Surrogate-model predictions

| formula | theory | remark | interfacial work of separation [J/m2] |
|---|---|---|---|
| I4/mmm NbPd$_{3}$ (112)/Im$\bar{3}$m Cs (110) interface | ML-estimated r2SCAN+rVV10 | - | 1.17 |
| P4/mmm CuAu (110)/P$\bar{6}$m2 MoC (11$\bar{2}$0) interface | ML-estimated r2SCAN+rVV10 | - | 3.02 |
| Fm$\bar{3}$m Ir (111)/C2/m Nb$_{2}$Se (001) interface | ML-estimated r2SCAN+rVV10 | - | 2.65 |
| Fm$\bar{3}$m RbI (100)/P6$_{3}$/mmc BN (0001) interface | ML-estimated r2SCAN+rVV10 | - | 0.23 |
| Cr (110) on Li$_{2}$O (111) (antifluorite structure) | ML-estimated r2SCAN+rVV10 | this method failed a lab check: a work of adhesion's change between two substrates | 0.61 |
| Fm$\bar{3}$m Al (100)/Pna2$_{1}$ BiInO$_{3}$ (110) interface | ML-estimated r2SCAN+rVV10 | this method failed a lab check: work of separation | 1.06 |
| I4/mcm Fe$_{2}$B (001)/Pbca ZnAs (100) interface | ML-estimated r2SCAN+rVV10 | this method failed a lab check: work of separation | 2.58 |
| P6$_{3}$/mmc Mg (10$\bar{1}$0)/Fd$\bar{3}$m ZrMo$_{2}$ (111) interface | ML-estimated r2SCAN+rVV10 | - | 3.26 |
| Fm$\bar{3}$m Rh (110)/Pnma CuSbS$_{2}$ (001) interface | ML-estimated r2SCAN+rVV10 | this method failed a lab check: work of separation | 2.64 |
| I4$_{1}$/amd MoB (001)/C2/c SrAl$_{4}$O$_{7}$ (001) interface | ML-estimated r2SCAN+rVV10 | this method failed a lab check: work of separation | 1.66 |
| I4/mmm Pr2O2Te(103) on R-3m RbHoS2(10-14) | ML-estimated r2SCAN+rVV10 | - | 1.07 |
| Pnma PdSi (011)/Pnnm Ti$_{2}$Se (010) interface | ML-estimated r2SCAN+rVV10 | - | 2.94 |
| Pm-3m ThTe(100) on Pnnm CuSe2(010) | ML-estimated r2SCAN+rVV10 | - | 4.6 |
| Pm$\bar{3}$m Ba$_{3}$SnO (110)/Pm$\bar{3}$m CoAl (100) interface | ML-estimated r2SCAN+rVV10 | - | 2.03 |
| Cmcm TiSi$_{2}$ (010)/Pbcn V$_{2}$C (110) interface | ML-estimated r2SCAN+rVV10 | - | 4.84 |
| P2$_{1}$/c As$_{2}$S$_{3}$ (010)/I$\bar{4}$2d ZnSnAs$_{2}$ (110) interface | ML-estimated r2SCAN+rVV10 | - | 0.34 |
| Nb (110) on SrSnO$_{3}$ (001) (orthorhombic perovskite structure) | ML-estimated r2SCAN+rVV10 | this method failed a lab check: a work of adhesion's change between two substrates | 3.94 |
| Y (0001) on TiSi-terminated Ti$_{5}$Si$_{3}$ (10$\bar{1}$1) (Mn5Si3 structure) | ML-estimated r2SCAN+rVV10 | this method has passed no lab check, and failed one on pairs that react | 2.89 |
| Pt$_{3}$Sn (111) on B-terminated VB$_{2}$ (0001) (aluminium diboride structure) | ML-estimated r2SCAN+rVV10 | this method has passed no lab check, and failed one on pairs that react | 2.86 |
| Pm$\bar{3}$m ThTe (110)/Fm$\bar{3}$m TaN (100) interface | ML-estimated r2SCAN+rVV10 | - | 1.67 |
| Pm-3m LaPb3(110) on Pm-3n V3Ge(100) | ML-estimated r2SCAN+rVV10 | - | 2.28 |
| P$\bar{6}$m2 ZrTe (11$\bar{2}$0)/Pm$\bar{3}$m FeRh (100) interface | ML-estimated r2SCAN+rVV10 | - | 2.19 |
| Al (001) on TiB (210) (FeB structure) | ML-estimated r2SCAN+rVV10 | this method has passed no lab check, and failed one on pairs that react | 3.26 |
| Pm-3m HoMg(100) on P63/mmc Hf(0001) | ML-estimated r2SCAN+rVV10 | - | 2.69 |